Machine-learning estimates, not calculations

At the estimated r2SCAN+rVV10 level, TaGe₂ (0001) on top of MoSe₂ (0001) (remark: this method failed a lab check: work of separation) shows a W_sep of 0.68 J m-2.

According to estimated r2SCAN+rVV10, Co₂FeAl (111) on top of hexagonal MoTe₂ (0001) (remark: this method failed a lab check: work of separation) has a W_sep of 1.41 J m-2.

According to estimated r2SCAN+rVV10, BaNbO₃ (100) on top of Cu₂ZnGeTe₄ (001) (remark: this method failed a lab check: work of separation) has a W_sep of 1.62 J m-2.

According to estimated r2SCAN+rVV10, Fm-3m PbSe(100) on Imma BaPbO3(001) has a W_sep of 0.96 J m-2.